At the ML-r2SCAN level, the (010) surface of Ta27S50 (P1) shows a work function Φ of 4.98 eV.
According to ML-r2SCAN, monoclinic Lu₄Zn₆CN₄ (No. 12) has a bulk modulus of 120 GPa.
At the ML-r2SCAN+rVV10 with HSE06 band edges level, Na₂Se(110) covered by TiSi₂(111) (Fddd), coincidence cell 2 (remark: this method failed a lab check) shows an n-type Schottky barrier of 0.72 eV.
At the ML-r2SCAN, from the Fermi surface level, orthorhombic Y₅Ir₂Ag₂ (No. 74) shows an average unscreened plasma frequency of 2.50 eV.
According to ML-r2SCAN+rVV10, a film of B₁₃C₂(01-12) on rhombohedral Al₂O₃(01-12) (remark: this method failed a lab check) has a work of separation (WoS) of 2.66 J m-2.
At the ML-HSE06 level, a (101)-oriented surface of tetragonal SrClF (No. 129) (from the bulk band edges) shows an E_vac − E_VBM of 8.49 eV.
According to ML-r2SCAN, a pair of Bi_Sr and Sr_Bi antisite defects in monoclinic Sr₂Bi₂O₂Te₃ (No. 12) (charge: 0) has a formation energy of a pair of neighbouring anti-site defects of 0.58 eV.
At the ML-r2SCAN level, the (02-21) surface of K2Ba3Ca5B6N12 (R-3m) shows an E_vac − E_VBM of 2.54 eV.
According to ML-r2SCAN, amorphous Te-Ge-Si-Se (26 at.% Ge, 19 at.% Si and 18 at.% Se, balance Te) (remark: a learned potential made the glass) has an ε(0) of 15.1.
At the ML-r2SCAN level, amorphous Nb-Si-O (cation ratio Nb:Si = 91:9) (remark: a learned potential made the glass) shows an ε(0) of 21.1.
At the ML-r2SCAN+rVV10 level, the (11-22) surface of Gd5Sn3O (P63/mcm) shows a work function Φ of 3.44 eV.
According to an ML model of a dielectric-dependent hybrid+SOC, a Sr₀.₅Ca₀.₅Zr₀.₇₅Ti₀.₂₅O₃/Ca₀.₅Ba₀.₅HfO₃ heterostructure grown on SrSnO₃(001) (remark: this method failed a lab check) has a CBM of Ba₀.₅Ca₀.₅HfO₃ relative to Sr₀.₅Ca₀.₅Zr₀.₇₅Ti₀.₂₅O₃ of 1.05 eV.
According to ML-r2SCAN+rVV10, amorphous indium zirconium tungsten oxide (In₀.₅Zr₀.₂₇W₀.₂₃O₁.₉₈) (remark: a learned potential made the glass) has a modulus of elasticity of 92 GPa.
At the ML-r2SCAN with HSE06's shift level, amorphous silicon calcium lithium titanium oxide (Si₀.₆₁Ca₀.₁₅Li₀.₁₅Ti₀.₀₉O₁.₆₂₅) (remark: a learned potential made the glass; this method failed a lab check) shows a predicted E_Tauc of 4.75 eV.
According to ML-r2SCAN, a pair of Bi_Sn and Sn_Bi antisite defects in triclinic Ba₆LiSnBiO₁₃ (No. 2) (charge: 0) has a formation energy of a pair of neighbouring anti-site defects of 0.01 eV.
According to ML-r2SCAN with hybrid band edges, amorphous Si0.8Nb0.2O2.1 on InAs (remark: a learned potential made the glass; this method failed a lab check) has a ΔE_c (Si₀.₈Nb₀.₂O₂.₁ minus InAs) of 3.55 eV.